These calculated values have been blurred a little, so none is exact

Crystal	Case	Functional	Binding energy (positive if they attract) (O_C(+1) + Sc_Si(-1) → O_C–Sc_Si(0)) [eV]
4H-silicon carbide	Sc_{Si}-O_{C} complex	approximate HSE06	2.4